1. Nb12AlZnSn2 [P1]: ML-r2SCAN estimated band gap Eg 0.0 eV
2. amorphous Si76Sc24 oxynitride with 38% N: ML-r2SCAN (remark: a learned potential made the glass) estimated bandgap with tail states 3.1 eV
3. amorphous silicon strontium aluminum oxynitride (Sr/(Si+Sr+Al) = 0.43, Al/(Si+Sr+Al) = 0.04, N/(N+O) = 0.3): an ML model of a learned potential mass density (ρ) 3.6 g/cc
4. Fe8O9(OH)6 [C2/m]: ML-r²SCAN+U and PBEsol+U clamped-ion dielectric permittivity ε(∞) 5.8
5. (100)-oriented NiGaSe surface [P2₁3]: ML-BEEF-vdW, on RPBE's structures adsorption energy ΔE_O calculated with the BEEF-vdW functional 0.7 eV
6. NaSr₄Li₃Al₄Sb₈ [Cc]: ML-r2SCAN E_f -0.8 eV/atom
7. interface of InₓGa₁₋ₓSb (x = 0.125) with CdₓMg₁₋ₓSe (x = 0.4375) on a (001) InAs substrate: ML-HSE06 with spin–orbit coupling (remark: this method failed a lab check) Ev(first layer) - Ev(second layer) 2.0 eV
8. (001)-oriented Mn₆P₂S₃ surface [Cmme]: ML-r²SCAN+rVV10 ionisation energy 5.1 eV
9. Y₃Ti₆Co₅Rh₁₀ [Pmm2]: ML-r2SCAN plasma energy 2.4 eV
10. interface of β-(InₓGa₁₋ₓ)₂O₃ (x = 0.125) with β-AlGaO₃ on a (010) β-Al₀.₅In₀.₂₅Ga₁.₂₅O₃ substrate: an ML model of a dielectric-dependent hybrid with spin–orbit coupling (remark: this method failed a lab check) Ec(second layer) - Ec(first layer) 1.3 eV
11. MnZnFePt₉ [P4/mmm]: ML-r²SCAN, quasi-harmonic to first order mean linear thermal expansion coefficient at room temperature from r2SCAN 10 10⁻⁶/K
12. Sr₆Ca₄Ag₁₀Sb₅As₅ [P2₁]: ML-r²SCAN+rVV10 effective mass of a hole (m*h) 0.3 mₑ